| Crystal | Symmetry | Theory | Atomization energy per atom [eV per atom] |
|---|---|---|---|
| Hf₂TaNi₂₀B₆ | Fm-3m | ML-r2SCAN meta-GGA | 5.6 |